{"formula": "tetragonal Zn4PNCl2", "sg": "#121", "case": "at 300 K", "xc": "ML-r2SCAN+rVV10", "phonon thermal conductivity of the isotopically pure crystal [W/mK]": 2.09}
{"formula": "tetragonal Mg21AlN15", "sg": "#107", "case": "at 300 K", "xc": "ML-r2SCAN meta-GGA", "phonon thermal conductivity of the isotopically pure crystal [W/mK]": 7.9}